Neural-network predictions for possibly hypothetical materials (not calculations):

ML-r²SCAN predicts that a crystalline NbPt/amorphous ZrO2 gate stack, with 4.5 O/nm² at the interface (remark: a learned potential made the glass; this method failed a lab check) has an effective work function of 4.25 eV.

ML-r²SCAN predicts that a largely disordered Pb3Zr/amorphous HfO2 gate stack (remark: a learned potential made the glass; this method failed a lab check) has an effective work function of 3.75 eV.

ML-r²SCAN gives crystalline Ag3Ti on amorphous HfSiO4 with 2 O/nm² between them (remark: a learned potential made the glass; this method failed a lab check) an effective work function of 4.48 eV.

ML-r²SCAN gives a Rh3Al/amorphous ZrO2 gate stack (remark: a learned potential made the glass; this method failed a lab check) an effective work function of 4.48 eV.

ML-r²SCAN predicts that a largely disordered LaNb/amorphous ZrO2 gate stack, with 2 O/nm² at the interface (remark: a learned potential made the glass; this method failed a lab check) has an effective work function of 3.45 eV.

ML-r²SCAN predicts that NbSc on amorphous ZrO2 (remark: a learned potential made the glass; this method failed a lab check) has an effective work function of 3.63 eV.

ML-r²SCAN gives a crystalline W3TiN4/amorphous HfSiO4 gate stack, with 7 O/nm² at the interface (remark: a learned potential made the glass; this method failed a lab check) an effective work function of 5.61 eV.

ML-r²SCAN gives Re3Ru on amorphous SiO2 (remark: a learned potential made the glass; this method failed a lab check) an effective work function of 4.26 eV.

ML-r²SCAN gives crystalline Ta3Pb on amorphous SiO2 (remark: a learned potential made the glass; this method failed a lab check) an effective work function of 4.10 eV.

ML-r²SCAN predicts that Ru3Ca on amorphous Al2O3 with 2 O/nm² between them (remark: a learned potential made the glass; this method failed a lab check) has an effective work function of 3.45 eV.

ML-r²SCAN predicts that Ti3Ag on amorphous SiO2 (remark: a learned potential made the glass; this method failed a lab check) has an effective work function of 3.83 eV.

ML-r²SCAN predicts that a crystalline MoGaN2/amorphous ZrO2 gate stack (remark: a learned potential made the glass; this method failed a lab check) has an effective work function of 3.84 eV.

ML-r²SCAN gives Mg3Fe on amorphous ZrO2 (remark: a learned potential made the glass; this method failed a lab check) an effective work function of 3.50 eV.

ML-r²SCAN gives a Nb3Zr/amorphous HfO2 gate stack, with 4.5 O/nm² at the interface (remark: a learned potential made the glass; this method failed a lab check) an effective work function of 3.79 eV.

ML-r²SCAN predicts that Os3Ti on amorphous HfSiO4 with 2 O/nm² between them (remark: a learned potential made the glass; this method failed a lab check) has an effective work function of 4.66 eV.

ML-r²SCAN predicts that Pt3Lu on amorphous SiO2 (remark: a learned potential made the glass; this method failed a lab check) has an effective work function of 4.43 eV.

ML-r²SCAN predicts that a crystalline Pb3WC4/amorphous ZrO2 gate stack, with 4.5 O/nm² at the interface (remark: a learned potential made the glass; this method failed a lab check) has an effective work function of 4.22 eV.

ML-r²SCAN gives TaNb on amorphous Al2O3 (remark: a learned potential made the glass; this method failed a lab check) an effective work function of 3.86 eV.

ML-r²SCAN predicts that an IrY/amorphous ZrO2 gate stack, with 4.5 O/nm² at the interface (remark: a learned potential made the glass; this method failed a lab check) has an effective work function of 3.63 eV.

ML-r²SCAN predicts that a Cd3Hf/amorphous ZrO2 gate stack, with 7 O/nm² at the interface (remark: a learned potential made the glass; this method failed a lab check) has an effective work function of 4.11 eV.

ML-r²SCAN gives a NbTa/amorphous Al2O3 gate stack, with 7 O/nm² at the interface (remark: a learned potential made the glass; this method failed a lab check) an effective work function of 4.34 eV.

ML-r²SCAN predicts that crystalline Sc3Zr on amorphous HfO2 (remark: a learned potential made the glass; this method failed a lab check) has an effective work function of 3.43 eV.

ML-r²SCAN predicts that a largely disordered Si/amorphous Al2O3 gate stack, with 4.5 O/nm² at the interface (remark: a learned potential made the glass; this method failed a lab check) has an effective work function of 3.94 eV.

ML-r²SCAN gives a Zn3Nb/amorphous HfSiO4 gate stack (remark: a learned potential made the glass; this method failed a lab check) an effective work function of 4.09 eV.

ML-r²SCAN predicts that a crystalline Ir3Al/amorphous Al2O3 gate stack, with 4.5 O/nm² at the interface (remark: a learned potential made the glass; this method failed a lab check) has an effective work function of 5.25 eV.

ML-r²SCAN predicts that crystalline ZrFe on amorphous HfO2 with 7 O/nm² between them (remark: a learned potential made the glass; this method failed a lab check) has an effective work function of 3.73 eV.

ML-r²SCAN predicts that a Zn3Ir/amorphous SiO2 gate stack (remark: a learned potential made the glass; this method failed a lab check) has an effective work function of 3.83 eV.

ML-r²SCAN gives largely disordered Cr3Ca on amorphous ZrO2 (remark: a learned potential made the glass; this method failed a lab check) an effective work function of 3.52 eV.

ML-r²SCAN predicts that Be3Ti on amorphous ZrO2 with 2 O/nm² between them (remark: a learned potential made the glass; this method failed a lab check) has an effective work function of 3.73 eV.

ML-r²SCAN gives a Bi3Y/amorphous SiO2 gate stack (remark: a learned potential made the glass; this method failed a lab check) an effective work function of 3.93 eV.

ML-r²SCAN predicts that a crystalline Hf3NbN4/amorphous Al2O3 gate stack, with 4.5 O/nm² at the interface (remark: a learned potential made the glass; this method failed a lab check) has an effective work function of 4.46 eV.

ML-r²SCAN predicts that a crystalline CuTa/amorphous SiO2 gate stack (remark: a learned potential made the glass; this method failed a lab check) has an effective work function of 4.07 eV.